We used a machine-learned model to estimate what the named method would give for every value below; these are not calculations or measurements. Some random noise has been added.

Method: ML-r2SCAN; property: best-site segregation energy; structure: an interstitial Mo atom at the junction of LaSi2 and SiGe(001) (remark: an idealized interface); value: about -2.00 eV.
The ML-r2SCAN data give the best-site segregation energy (interface minus semiconductor interior) for the Co interstitial where ScSi meets Ge(001) (remark: an idealized interface) as -2.48 eV.
With ML-HSE06, the capture energy (drop in energy on adding one neutral interstitial to the neutral cluster) for a vacancy with three Sb on neighbouring lattice sites in silicon with the Na_i defect attached is about 1.84 eV.
The table lists the ML-r2SCAN segregation energy (best interface site versus semiconductor bulk, negative values favour pile-up) for Na at an interstitial site at the boundary between SiGe(110) and a film of Rh2P (remark: an idealized interface) as -1.3 eV.
The ML-HSE06 data give the defect-defect binding energy for a defect pair in SiGe, ordered as zinc blende (the real alloy is random) with the Se-on-Ge substitution next to the Cr_Ge substitutional defect (remark: all defects neutral) as 1.5 eV.
As for wurtzite GaN containing Au at an interstitial site and Sc substituting for Ga as nearest neighbours, the neutral complex binding energy with ML-HSE06 comes out at 0.8 eV.
What does ML-r2SCAN give for the segregation energy (minimum dopant energy over interface sites minus its energy within the semiconductor) of interstitial Au at the junction of amorphous Tm0.9Zn0.1O1.45 and Ge(001) (remark: an idealized interface; a learned potential made the glass)? -2.7 eV.
Here the incremental interstitial binding energy for the defect in germanium made by adding the Ti_i defect to a cluster of two N substituted next to a vacancy (remark: all defects neutral) is given by ML-HSE06 as about 4.3 eV.
Entry for one C atom in an interstitial position at the interface of Ge(110) with an overlayer of Li (bcc) (remark: an idealized interface): ML-r2SCAN dopant segregation energy (positive if the dopant prefers the semiconductor interior to every interface site) = -2.55 eV.
Within ML-HSE06, the association energy (energy released on pairing, with all species neutral) for P occupying one Si site immediately neighbouring an extra W atom between lattice sites in Si comes to 0.5 eV.
In this work, the total binding energy for the vacancy-centred SeSn3V cluster in silicon (remark: all defects neutral) at the ML-HSE06 level is 5.09 eV.
The segregation energy (energy change on moving the dopant from inside the semiconductor to its most stable interface site) that ML-r2SCAN assigns to the H_i defect at the interface between Nb3Ge and Si(001) (remark: an idealized interface) is about -1.4 eV.
In ML-r2SCAN, the best-site segregation energy associated with an extra Al atom between lattice sites at the BeAu/Si(001) interface (remark: an idealized interface) is -2.8 eV.
Note that the ML-r2SCAN segregation energy (minimum dopant energy over interface sites minus its energy within the semiconductor) for the B interstitial where SrSi meets Si(110) (remark: an idealized interface) is -3.6 eV.
ML-HSE06 | a single B atom replacing Sr and the P_Ti substitutional defect side by side in tetragonal SrTiO3 | pair binding energy (energy of the isolated neutral defects minus that of the neutral pair) | 0.89 eV
In this work, the minimum segregation energy (interface minus semiconductor interior, at the most favourable site) for the Ta2C (relaxed from COD 8101059)/Si(001) heterointerface hosting the Mn_i defect (remark: an idealized interface) at the ML-r2SCAN level is about -2.9 eV.
System: molybdenum disilicide-type MoSi2(001) covered first with 7.3 atoms of Al per square nanometre and then with TiN(001) (remark: this method has passed no lab check, and failed one on pairs that react); functional: ML-r2SCAN+rVV10; work of separation: 1.7 J/m².
The ML-HSE06 prediction for the pair stabilization energy (energy saved by combining two neutral defects into a neutral complex) of one P atom in place of a host O atom and a vacancy left by a missing O atom on neighbouring sites in hafnon, HfSiO4 is about 2.9 eV.
